Estimates, from a fitted model

compound | ML-estimated formation enthalpy [eV/atom]
Dy2Pt2O7 (dysprosium platinum oxide): -2.24
AlCrPd4: -0.44
Sc2Ti3Fe6Si5 (scandium titanium iron silicide): -0.66
MoN12O33: -0.28
Cu3Ge2 (copper germanide): -0.01
Si2Pd5: -0.65
Ag2As (silver arsenide): 0.04
GaCu3Se3 (Pnma): -0.42
AlNi2: -0.49
CaAsRhCO7: -1.81
FeCd5As (iron cadmium arsenide): 0.00
La-Y-Mn compound LaYMn10: -0.10
Zr0.95Hf0.05C0.82: -1.03
ordered Ca0.5Sr0.5SiO3: -3.41
Ba8Hf2S13: -2.24
H3AsOF6: -1.83
CFN: -0.33
orthorhombic Li13Ge4 (lithium germanide) (Pbam, No. 55): -0.36
Al-V-Zn compound Al44.8V7Zn0.2: -0.16
Cs3K(MoO4)2 (P-3m1): -2.24
NbAl5 (Cmmm): -0.30
Bi3PbBr2Cl9: -1.01
Mn14Si14Ge3: -0.29
Ti3P2 (titanium phosphide): -1.24
BaI2(H2O)2: -1.40
CsOLi: -1.59
Zr-Cd compound ZrCd2: -0.22
rhombohedral Be2SnO4 (beryllium tin oxide) (R-3, No. 148): -2.58
Y-Mn-Ga compound Y(MnGa)6: -0.30
Zr2Te (zirconium telluride): -0.81
K2NaClO5: -1.24
FeCu2PdS4 (iron copper palladium sulfide): -0.44